Approximate values from a learned model (not first-principles results)

Calculations on aluminium titanate [#62] with ML-r2SCAN with spin–orbit coupling yield a r2SCAN Eg w/ SOC of 3.6 eV.